Compound	Method	Remark	Effective work function (EWF) [eV]
IrAl/a-Al2O3 gate stack	ML-r2SCAN	a learned potential made the glass; this method failed a lab check	4.18
largely disordered PdTi/a-HfO2 gate stack, with 4.5 O/nm² at the interface	ML-r2SCAN	a learned potential made the glass; this method failed a lab check	3.92